Q: What does ML-r²SCAN give for rhombohedral CaTi3Au4 [R-3m]?
A: The ħω_p is 2.7 eV.

Task: estimate the ML-r²SCAN result for tetragonal TaTiAl2Ga2Ir [P4/mmm].
Answer: ħω_p 4.1 eV

Q: What does ML-r²SCAN give for rhombohedral Fe2Co2IrGa [R-3m]?
A: The ħω_p is 5.2 eV.

Task: estimate the ML-r²SCAN result for tetragonal Ba6AlZnRuRh [I4/mmm].
Answer: ħω_p 2.2 eV

Task: estimate the ML-r²SCAN result for Zr4IrCu3 [Pmmm].
Answer: ħω_p 3.6 eV

Q: What does ML-r²SCAN give for Mg6Nb6AlGa9W [R-3]?
A: The ħω_p is 2.4 eV.

Q: What does ML-r²SCAN give for orthorhombic ScSi3 [Imma]?
A: The r2SCAN plasma frequency is 4.7 eV.

Q: What does ML-r²SCAN give for tetragonal RhCoAl2 [P4/mmm]?
A: The ħω_p is 4.2 eV.